{"compound": "MnCoRhSn", "space_group": "F-43m", "method": "ML-DFT-r2SCAN", "plasma energy [eV]": 5.2}
{"compound": "HgBe4Te5", "space_group": "I-4m2", "system": "neutral beryllium vacancy defect (Vac_Be), beryllium-rich environment", "method": "ML-r²SCAN+rVV10", "defect formation enthalpy ΔHf [eV]": 1.8}
{"compound": "a-SiO2/a-HfO2 (oxide layer: 75% Ca + 25% Ce)", "method": "ML-DFT-r2SCAN", "remark": "a learned potential made the glass; this method failed a lab check; the HfO2 is largely crystalline", "threshold voltage shift ΔVth [V]": -0.75}
{"compound": "Mn6Cu3Ge3Rh", "space_group": "P2_1/m", "method": "ML-DFT-r2SCAN", "estimated energy band gap [eV]": 0.0}
{"compound": "Li3AmO4", "space_group": "I4/mmm", "method": "ML-r²SCAN+rVV10", "mean linear CTE at 300 K [10⁻⁶/K]": 21}
{"compound": "Se2H10P2Cl2O4", "space_group": "C2/c", "method": "ML-r²SCAN+rVV10", "remark": "without LO-TO splitting", "maximum zone-center phonon frequency (no LO-TO splitting) [1/cm]": 3329}
{"compound": "CsZnBi(111) surface", "space_group": "Cmcm", "system": "from the bulk band edges", "method": "ML-DFT-r2SCAN", "valence band maximum below the vacuum level [eV]": 3.1}
{"compound": "Fr3Cs2Ti5Se10", "space_group": "Pbca", "method": "ML-DFT-r2SCAN", "ε∞": 5.6}
{"compound": "a-Al0.87Zr0.13O1.26N0.2", "method": "an ML model of a learned potential", "volumetric mass density [g/cc]": 3.4}
{"compound": "SrLa3VO8", "space_group": "Cmcm", "method": "ML-DFT-HSE06", "ε∞": 3.7}
{"compound": "Hf(0001)/BaO-ended BaZrO3(001) (cubic perovskite structure) stack", "method": "ML-r²SCAN+rVV10 with HSE06 band edges", "Schottky barrier Φn [eV]": 0.5}
{"compound": "PtS2 monolayer/Re(10-10) interface", "method": "ML-r²SCAN+rVV10 with HSE06 band edges", "remark": "this method failed a lab check", "Schottky barrier Φn [eV]": 1.8}
{"compound": "crystalline Ni3Ir on amorphous HfO2", "method": "ML-DFT-r2SCAN", "remark": "a learned potential made the glass", "work of separation with slabs frozen at the interface geometry [J/m^2]": 1.6}
{"compound": "YSn3Ru3C4", "space_group": "P6/mmm", "method": "ML-DFT-r2SCAN", "bulk modulus [GPa]": 152}
{"compound": "film of orthorhombic SiS2(010) on tetragonal Mo2B(001), coincidence cell 2", "method": "ML-r²SCAN+rVV10", "remark": "this method failed a lab check", "work of separation [J/m^2]": 2.4}
{"compound": "SrPOs2Sn4(0001) surface", "space_group": "P-3", "method": "ML-DFT-r2SCAN", "work function Φ [eV]": 3.5}